Estimated by a model fitted to DFT

Calculations on Fm-3m ScSe(100) on P-1 CaGe2O5(010) with ML-estimated r2SCAN+rVV10 (remark: this method failed a lab check: work of separation) yield an ideal work of separation of 0.9 J/m2.
With ML-estimated r2SCAN+rVV10, we obtain for loellingite FeAs$_2$(010) with a trigonal Nd$_2$O$_2$Se(01$\bar{1}$1) overlayer an ideal work of separation of 0.61 J/m2.
With ML-estimated r2SCAN+rVV10, we obtain for tetragonal Ta$_2$B(001) with a cubic MgAu(100) overlayer an ideal work of separation of 3.13 J/m2.
With ML-estimated r2SCAN+rVV10, we obtain for rhombohedral B(01$\bar{1}$2) with a bcc Mo(100) overlayer (remark: this method failed a lab check: work of separation) an ideal work of separation of 4.88 J/m2.
Calculations on Ni(111) on a MgWO$_4$(010) substrate with ML-estimated r2SCAN+rVV10 (remark: this method failed a lab check: a work of adhesion's change between two substrates) yield an ideal work of separation of 0.89 J/m2.
With ML-estimated r2SCAN+rVV10, we obtain for rhombohedral RbHoS$_2$(10$\bar{1}$4) with a tetragonal ZrAl$_3$(101) overlayer (remark: this method failed a lab check: work of separation) an ideal work of separation of 1.05 J/m2.
With ML-estimated r2SCAN+rVV10, we obtain for P63/mmc Nb2AlC(10-10) on Pnma Pt2Ge3(100) an ideal work of separation of 2.51 J/m2.
Calculations on NaTl-type LiGa(110) with a hexagonal VP(10$\bar{1}$0) overlayer with ML-estimated r2SCAN+rVV10 yield an ideal work of separation of 1.71 J/m2.
With ML-estimated r2SCAN+rVV10, we obtain for I4/mmm WSi2(001) on I-42d MgGeAs2(110) (remark: this method failed a lab check: work of separation) an ideal work of separation of 1.52 J/m2.
Calculations on P4/mmm TaRu(101) on P63/mmc Zr2N2S(0001) with ML-estimated r2SCAN+rVV10 (remark: this method failed a lab check: work of separation) yield an ideal work of separation of 3.21 J/m2.
With ML-estimated r2SCAN+rVV10, we obtain for rock-salt InTe(100) with a rutile IrO$_2$(101) overlayer an ideal work of separation of 1.39 J/m2.
With ML-estimated r2SCAN+rVV10, we obtain for orthorhombic SiSe$_2$(110) with a rhombohedral As(0001) overlayer (remark: this method failed a lab check: work of separation) an ideal work of separation of 0.19 J/m2.